Machine-learning estimates for known or invented materials (not calculations).

With ML-r²SCAN, we obtain for B10Ba4ClF2NaO18 in P21/c an ε_elec from r2SCAN of 2.73.

Calculations on K2HfH6 (potassium hafnium hydride) in C2/c with ML-r²SCAN yield an ε∞ of 3.31.